ML estimates for real and hypothetical materials (not calculations).

Task: estimate the ML-r2SCAN+U result for the (011) facet of Al1 Cr1 Ni1 O4 (Imma, No. 74).
Answer: direction-averaged surface stress (tensile positive) -1.29 N/m